CoNi12Ag16Sb5 (P4/mmm) | ML-r2SCAN | bulk modulus K 123 GPa
NiRh5Zn6 (P2/m) | ML-r2SCAN | bulk modulus K 191 GPa
La4MnS7 (Cm) | ML-r2SCAN | bulk modulus K 67 GPa
ordered Sr0.8Ca1.2Al3 (Amm2) | ML-r2SCAN | bulk modulus K 44.6 GPa